the Al<sub>0.1875</sub>Ga<sub>0.8125</sub>As<sub>0.4375</sub>P<sub>0.5625</sub>–AlAs<sub>1−x</sub>P<sub>x</sub> (x = 0.375) heterointerface on AlAs<sub>0.4375</sub>P<sub>0.5625</sub>(001) was studied in ML-HSE06 + spin-orbit coupling (remark: this method failed a lab check), where its band offset CBM(AlAs<sub>0.625</sub>P<sub>0.375</sub>) − CBM(Al<sub>0.1875</sub>Ga<sub>0.8125</sub>As<sub>0.4375</sub>P<sub>0.5625</sub>) equals -0.39 eV. the Ge–Si<sub>0.15625</sub>Ge<sub>0.75</sub>Sn<sub>0.09375</sub> heterointerface on GaAs(110) was studied in ML-HSE06 + spin-orbit coupling (remark: this method failed a lab check), where its band offset CBM(Si<sub>0.15625</sub>Ge<sub>0.75</sub>Sn<sub>0.09375</sub>) − CBM(Ge) equals -0.06 eV. Within ML-HSE06 + spin-orbit coupling, Si0.0625Ge0.9375/Ge0.875Sn0.125 on Ge(001) (remark: this method failed a lab check) is found to have a band offset CBM(Ge<sub>0.875</sub>Sn<sub>0.125</sub>) − CBM(Si<sub>0.0625</sub>Ge<sub>0.9375</sub>) of -0.10 eV. the Si<sub>1−x</sub>Ge<sub>x</sub> (x = 0.5625)–Zn<sub>x</sub>Cd<sub>1−x</sub>S (x = 0.625) heterointerface on GaP(001) was studied in ML-HSE06 + spin-orbit coupling (remark: this method failed a lab check), where its band offset CBM(Zn<sub>0.625</sub>Cd<sub>0.375</sub>S) − CBM(Si<sub>0.4375</sub>Ge<sub>0.5625</sub>) equals -0.08 eV. the In<sub>x</sub>Ga<sub>1−x</sub>As (x = 0.25)–Si heterointerface on Ge(110) was studied in ML-HSE06 + spin-orbit coupling (remark: this method failed a lab check), where its band offset CBM(Si) − CBM(In<sub>0.25</sub>Ga<sub>0.75</sub>As) equals -0.21 eV. Within ML-HSE06 + spin-orbit coupling, the In<sub>0.1875</sub>Al<sub>0.125</sub>Ga<sub>0.6875</sub>As<sub>0.9375</sub>P<sub>0.0625</sub>–Al<sub>0.8125</sub>Ga<sub>0.1875</sub>As<sub>0.5625</sub>P<sub>0.4375</sub> heterointerface on GaAs(110) (remark: this method failed a lab check) is found to have a band offset CBM(Al<sub>0.8125</sub>Ga<sub>0.1875</sub>As<sub>0.5625</sub>P<sub>0.4375</sub>) − CBM(In<sub>0.1875</sub>Al<sub>0.125</sub>Ga<sub>0.6875</sub>As<sub>0.9375</sub>P<sub>0.0625</sub>) of 0.08 eV. Within ML-HSE06 + spin-orbit coupling, the Ge–In<sub>0.5</sub>Al<sub>0.4375</sub>Ga<sub>0.0625</sub>P heterointerface on GaAs(001) (remark: this method failed a lab check) is found to have a band offset CBM(In<sub>0.5</sub>Al<sub>0.4375</sub>Ga<sub>0.0625</sub>P) − CBM(Ge) of 0.14 eV. Within ML-HSE06 + spin-orbit coupling, the In<sub>x</sub>Ga<sub>1−x</sub>Sb (x = 0.3125)–AlSb heterointerface on InP(001) (remark: this method failed a lab check) is found to have a band offset CBM(AlSb) − CBM(In<sub>0.3125</sub>Ga<sub>0.6875</sub>Sb) of 0.14 eV. the Al<sub>0.9375</sub>Ga<sub>0.0625</sub>As<sub>0.6875</sub>P<sub>0.3125</sub>–AlAs<sub>1−x</sub>P<sub>x</sub> (x = 0.25) heterointerface on GaAs(001) was studied in ML-HSE06 + spin-orbit coupling (remark: this method failed a lab check), where its band offset CBM(AlAs<sub>0.75</sub>P<sub>0.25</sub>) − CBM(Al<sub>0.9375</sub>Ga<sub>0.0625</sub>As<sub>0.6875</sub>P<sub>0.3125</sub>) equals -0.01 eV. the InAs<sub>1−x</sub>Sb<sub>x</sub> (x = 0.125)–In<sub>0.4375</sub>Al<sub>0.0625</sub>Ga<sub>0.5</sub>As<sub>0.875</sub>Sb<sub>0.125</sub> heterointerface on GaSb(001) was studied in ML-HSE06 + spin-orbit coupling (remark: this method failed a lab check), where its band offset CBM(In<sub>0.4375</sub>Al<sub>0.0625</sub>Ga<sub>0.5</sub>As<sub>0.875</sub>Sb<sub>0.125</sub>) − CBM(InAs<sub>0.875</sub>Sb<sub>0.125</sub>) equals 0.16 eV. Within ML-HSE06 + spin-orbit coupling, In0.1875Ga0.8125As/GaAs0.9375Sb0.0625 on GaP0.75Sb0.25(001) (remark: this method failed a lab check) is found to have a band offset CBM(GaAs<sub>0.9375</sub>Sb<sub>0.0625</sub>) − CBM(In<sub>0.1875</sub>Ga<sub>0.8125</sub>As) of 0.15 eV. Within ML-HSE06 + spin-orbit coupling, the In<sub>x</sub>Ga<sub>1−x</sub>As (x = 0.125)–In<sub>x</sub>Ga<sub>1−x</sub>As (x = 0.375) heterointerface on Al<sub>0.6875</sub>Ga<sub>0.3125</sub>As(001) (remark: this method failed a lab check) is found to have a band offset CBM(In<sub>0.375</sub>Ga<sub>0.625</sub>As) − CBM(In<sub>0.125</sub>Ga<sub>0.875</sub>As) of -0.18 eV.